Rough figures, taken from calculations and perturbed at random

## Si-I, Si self-interstitial complexed with substitutional Se
approximate hybrid DFT (HSE06) results
remark: Se_Si–Si_i(0) has rearranged away from the named sites
binding energy (neutral defects, positive means attraction): 2.72 eV